# Properties predicted by machine learning for known or invented materials

| Crystal | Symmetry | System | Method | Remark | Result |
|---|---|---|---|---|---|
| Bi$_3$ScO$_6$ | R-3, rhombohedral | Cr substituting for Sc (CrSc), in the growth that favours it most | ML-r2SCAN with HSE06 band edges | further charges may be stable | formation energy with Fermi level in mid gap -0.12 eV |
| Sc$_3$RhS$_6$ | R-3, rhombohedral | S antisite on the Rh site (SRh), in the growth that favours it most | ML-r2SCAN with HSE06 band edges | further charges may be stable | formation energy with Fermi level in mid gap 2.12 eV |
| tin selenide | Pnma, orthorhombic | Tm atom occupying a Sn lattice site, under the most favorable growth conditions for the defect | ML-r2SCAN+rVV10 with HSE06 band edges | further charges may be stable | formation energy with Fermi level in mid gap 0.95 eV |
| Zn2SiO4 | Pbca | Al on Zn's site | an ML model of the study of a defect (r2SCAN, against HSE06's band edges, with one trapped carrier's self-interaction removed) | further charges may be stable | defect's formation energy in mid-gap, under the growth that favours it -0.68 eV |
| ordered In$_{0.5}$Al$_{0.5}$As | I-42d, tetragonal | Hf substituting for In (HfIn), in the growth that favours it most | ML-r2SCAN+rVV10 with HSE06 band edges | further charges may be stable | formation energy with Fermi level in mid gap 1.62 eV |
| ordered Hg$_{0.5}$Zn$_{0.5}$Te | Ibam, orthorhombic | H in an interstitial position (H$_\text{i}$) | an ML model of the study of a defect (r2SCAN+rVV10, against HSE06's band edges) | further charges may be stable | defect's formation energy in mid-gap, under the growth that favours it 1.56 eV |
| Mg$_9$Mn$_3$As$_6$N$_2$ | C2/m, monoclinic | O substituting for Mn (OMn), in the growth that favours it most | ML-r2SCAN+rVV10 with HSE06 band edges | further charges may be stable | formation energy with Fermi level in mid gap 2.89 eV |
| PNF$_2$ | Cmc2$_1$, orthorhombic | C substituting for N (CN), in the growth that favours it most | ML-r2SCAN+rVV10 with HSE06 band edges | further charges may be stable | formation energy with Fermi level in mid gap 2.83 eV |